Machine-learning estimates for possibly hypothetical materials (not simulated directly).

With ML-r²SCAN, we obtain for the AlSb/amorphous Al$_2$O$_3$ interface, with 7 O/nm² at the interface (remark: a learned potential made the glass) a rigid work of separation of 2.55 J m-2.
Calculations on silicon replacing aluminum in GaAlSb$_2$ (gallium aluminum antimonide) (R3m) with ML-r²SCAN+rVV10 with HSE06 band edges (remark: further charges may be stable) yield a charge-state transition level (0/+1) referenced to the VBM of 1.03 eV.
With ML-r²SCAN, we obtain for ScNb2Y3 (P4/mmm) a ΔE$_f$ of 0.14 eV per atom.
Calculations on ZnIn2Se2S2 (P-42m) with ML-r²SCAN+rVV10 yield a ΔE$_f$ of -0.76 eV per atom.
Calculations on Mg3NbO4 (Pm-3m) with ML-r²SCAN+U yield a CBM effective mass of 0.44 m_e.
With ML-r²SCAN+rVV10 with HSE06 band edges, we obtain for Co(0001) on Li3PO4(010) (lithiophosphate structure) an n-type SBH of 4.31 eV.
Calculations on the (10$\bar{1}$2) face of CoP$_2$ (cobalt phosphide) (P6$_3$/mmc) with ML-r²SCAN yield a work function φ of 5.11 eV.
With ML-r²SCAN, we obtain for Mg3B6C8 (C2221) an isotopically pure average lattice thermal conductivity at 300 K (r2SCAN, BTE) of 27.5 W/m·K.
Calculations on BiOCl monolayer supported on Ti$_3$C$_2$Cl$_2$ with ML-r²SCAN+rVV10 yield an unrelaxed W$_{sep}$ of 0.21 J m-2.
Calculations on Se on Al's site in Al2GeSe (I-42d) with ML-HSE06 (remark: further charges may be stable) yield a charge-state transition level (-1/0) referenced to the VBM of 0.81 eV.
With ML-r²SCAN+rVV10, we obtain for amorphous Al60Fe37O3 at 2.246 g/cm³ (remark: a learned potential made the glass) an E of 137 GPa.
Calculations on an A15 W(100) contact to orthorhombic AlInN$_2$(010) [wurtzite (10-10)] with ML-r²SCAN+rVV10 with HSE06 band edges (remark: this method failed a lab check) yield an n-type SBH of 0.36 eV.
With ML-r²SCAN+rVV10, we obtain for MgInSbSe (R3m) (at 300 K) a κ$_{lat}$ without phonon-isotope scattering of 7.4 W/m·K.
With ML-r²SCAN+rVV10 with HSE06 band edges, we obtain for a sulfur self-interstitial in ScIrS$_3$ (scandium iridium sulfide) (Pnma) (in the growth that favours it most) (remark: further charges may be stable) a midgap formation energy of 2.58 eV.
Calculations on CuPd(110) deposited on InTaO$_4$($\bar{1}$11) with ML-r²SCAN+rVV10 with HSE06 band edges yield an n-type SBH of 2.33 eV.
With ML-r²SCAN, we obtain for Zr$_{47}$S$_{25}$Te$_{14}$Sb$_{14}$ glass (remark: a learned potential made the glass) a static dielectric constant of 22.2.
Calculations on Mn as a dilute alloying solute in Ag (P6$_3$/mmc) with ML-r²SCAN yield a solution enthalpy referenced to the pure solute element of 0.23 eV.
With ML-HSE06, we obtain for Fe on Os's site in OsSe2 (Pnnm) (remark: further charges may be stable) a charge-state transition level (0/+1) referenced to the VBM of 0.06 eV.
With ML-r²SCAN+rVV10, we obtain for hexagonal AlN(11$\bar{2}$0) on top of monoclinic Bi$_2$Se$_3$O$_{10}$(100) (remark: this method failed a lab check) a work of separation (WoS) of 1.53 J m-2.
Calculations on an α-Al(110) contact to tetragonal TeO$_2$(100), lattice match 2 with ML-r²SCAN+rVV10 with HSE06 band edges (remark: this method failed a lab check) yield an n-type SBH of 1.33 eV.
With ML-r²SCAN+rVV10, we obtain for monoclinic Ga$_2$Se$_3$(010) on top of tetragonal BaTiO$_3$(100) (remark: this method failed a lab check) a work of separation (WoS) of 0.81 J m-2.
Calculations on ScAl$_2$Sb (scandium aluminum antimonide) (I4/mmm) with ML-r²SCAN yield a plasma frequency ω$_p$ of 4.73 eV.
Calculations on AgHCl$_2$ (P4/mbm) with ML-HSE06 yield an estimated energy gap of 3.72 eV.
Calculations on a film of CaAl$_2$ on BP(001) with ML-r²SCAN yield a specific interface energy γ$_i$ of 0.57 J m-2.
With ML-r²SCAN+rVV10, we obtain for MgO-Nb$_2$O$_5$-Al$_2$O$_3$ glass (molar ratio 55.1:25.4:19.6) (remark: a learned potential made the glass) a formation energy of -2.99 eV per atom.
Calculations on Ba2PbSi2O6(SO4) (Pnma) with ML-r²SCAN yield a shear modulus of 29.5 GPa.
Calculations on TeO$_2$-Bi$_2$O$_3$-HfO$_2$-SiO$_2$ glass (molar ratio 80.7:10.5:6.6:2.2) with ML-r²SCAN (remark: a learned potential made the glass) yield a static dielectric constant of 22.1.
With ML-r²SCAN+rVV10 with HSE06 band edges, we obtain for the cubic BaTe(100)/cubic BaF$_2$(110) heterointerface, lattice match 3 a valence band offset ΔE$_v$ (positive if lower in BaF$_2$) of 5.36 eV.
Calculations on the (11$\bar{2}$6) face of Li$_3$CuF$_6$ (lithium copper fluoride) (R$\bar{3}$) with ML-r²SCAN yield an ionisation energy of 7.98 eV.
Calculations on a S self-interstitial in URb6S6 (R-3) with ML-r²SCAN+rVV10 with HSE06 band edges (remark: further charges may be stable) yield a charge-state transition level (-1/0) referenced to the VBM of 1.90 eV.
Calculations on SiO$_2$-BaO-B$_2$O$_3$ glass (molar ratio 77:16:7) with ML-r²SCAN with HSE06's shift (remark: a learned potential made the glass; this method failed a lab check) yield an estimated band gap energy by the Tauc method of 6.65 eV.
With ML-r²SCAN+rVV10, we obtain for the (001) ScP$_{15}$Br$_{48}$ surface (Cm) a γ$_{surf}$ of 0.13 J m-2.